crystal; symmetry; system; method; remark; result
NpTe; Fm3̄m; -; ML-r2SCAN+rVV10; -; ω_p 3.79 eV
Au₂CrPd₆; P4₂/mnm; (101) slab; ML-r2SCAN; -; work function φ 4.79 eV
K4BaP2; R-3m; (10-11) surface, from the bulk band edges; ML-r2SCAN+rVV10; -; IP 2.06 eV
CsH2PO4; P21/m; (100) surface; ML-r2SCAN; -; IP 6.63 eV
Ba16Zr3Ti12MoO48; R3m; -; ML-HSE06; -; predicted VBM–CBM gap 1.62 eV
GaInSe; Cmcm; -; ML-r2SCAN+rVV10; -; formation energy per atom -0.35 eV per atom
MgO-CaO-La₂O₃ glass (37.5 mol% CaO and 13.6 mol% La₂O₃, balance MgO); -; -; ML-r2SCAN with HSE06's shift; "a learned potential made the glass; this method failed a lab check"; predicted Tauc gap 4.73 eV
monoclinic LaNbO₄(110)/orthorhombic CsCuO(100) interface; -; -; ML-r2SCAN+rVV10; this method failed a lab check; ideal work of separation 0.91 J/m^2
HI₅Li₄; Cm; -; ML-HSE06; -; predicted VBM–CBM gap 4.59 eV
c-BN(001) contacted by TiGa₃; -; -; ML-r2SCAN with HSE06 band edges; this method failed a lab check; n-type Schottky barrier 3.02 eV
TlAlO3; P21/c; -; ML-r2SCAN+rVV10; -; formation energy per atom -2.06 eV per atom
CrGeMnO₆; P4₂nm; -; ML-r2SCAN+U and HSE06; -; static k value 19.5
NiZn; P213; (210) surface; ML-r2SCAN; -; E_surf 1.75 J/m^2
Sc₀.₅B₀.₃₇Si₀.₁₃O₀.₆₃N₀.₆₃ glass; -; -; ML-r2SCAN+rVV10; a learned potential made the glass; density ρ 3.15 g/cm^3
Al₀.₁₂₅In₀.₈₇₅P/Al₀.₇₅Ga₀.₂₅As₀.₇₅P₀.₂₅ heterojunction, strained to InP (001); -; -; ML-HSE06 + spin-orbit coupling; this method failed a lab check; hole barrier from the first layer into the second layer -0.21 eV
Hf₂O₆Zr; C2/m; -; ML-r2SCAN+U and HSE06; -; static k value 16.5
Se₆₅Bi₁₅Ge₁₃Te₇ glass; -; -; ML-r2SCAN with HSE06's shift; "a learned potential made the glass; this method failed a lab check"; predicted Tauc gap 1.42 eV
1L BiOI in contact with Ni(111); -; -; ML-r2SCAN+rVV10 with HSE06 band edges; this method failed a lab check; n-type Schottky barrier -0.56 eV
NaSbZn; Pnma; (101) slab, from the bulk band edges; ML-HSE06; -; IP 3.25 eV
CaUO4; R-3m; -; ML-r2SCAN; -; formation energy per atom -3.51 eV per atom
Ca₂CrHfO₆; Cmce; -; ML-r2SCAN+U; -; predicted VBM–CBM gap 0.65 eV
Hf₃N₄Sc; Pm3̄m; (100) slab; ML-r2SCAN; -; r2SCAN-calculated fluorine adsorption energy ΔE_F -2.87 eV
FeMnO₆Rh₂; P1; -; ML-PBEsol+U; -; ion-clamped dielectric constant 12.0
hexagonal SrPd₅(101̄0) on top of cubic Xe(100); -; -; ML-r2SCAN+rVV10 with HSE06 band edges; this method failed a lab check; n-type Schottky barrier 2.71 eV
AlBr₄Fr; Cmcm; -; ML-r2SCAN+rVV10; -; hole effective mass 2.92 m₀
Ba₂N₃Sb; Cmc2₁; -; ML-r2SCAN; -; incompressibility 69 GPa
Be₂CN₂O; Pmc2₁; neutral C vacancy defect (v_C), in the carbon-rich limit; ML-r2SCAN; -; formation enthalpy 3.48 eV
GeN₄Sc₂Zn; I4̄2m; neutral N vacancy defect (v_N), in the nitrogen-rich limit; ML-r2SCAN; -; formation enthalpy 3.01 eV
c-BN; -; Be on the B site (Be_B); ML-DD-RSH-CAM; further charges may be stable; acceptor ionization energy (0/-) 0.61 eV
Ru2ThSi; Fm-3m; at 300 K; ML-r2SCAN; -; monoisotopic lattice thermal conductivity 2.05 W/(m K)
Ni7P2Bi; Amm2; (010) surface; ML-r2SCAN; -; E_surf 1.04 J/m^2
F₆Ga₂Mn; C2/c; -; ML-HSE06; -; ion-clamped dielectric constant 2.25